Estimated by a model fitted to DFT

## CrB-type NiB(110) on cubic V3Ge(110)
ML-r2SCAN+rVV10 results
W_sep: 5.18 J/m²

## cubic C(100) on α-CaF2(110)
ML-r2SCAN+rVV10 results
W_sep: 0.59 J/m²